Estimates from a network trained on simulations for known or invented materials (not simulated directly)

crystal; symmetry; theory; remark; result
Ga2AgSc; P4/mmm; ML-DFT (r2SCAN); probably metallic, and in good metals electrons carry most of the heat; minimum lattice thermal conductivity κ_min 0.80 W/(m·K)
sodium chromium oxide (10-14) surface; R-3m; ML-r2SCAN+U; -; predicted surface band gap 2.5 eV
MnPtSr3O6; R-3c; ML-r2SCAN+rVV10; -; max. atomic moment 4 Bohr magnetons
Sc3BiS6; P1; ML-r2SCAN shifted to the HSE06 gap; -; threshold energy for direct absorption of 1 per micrometer 2.6 eV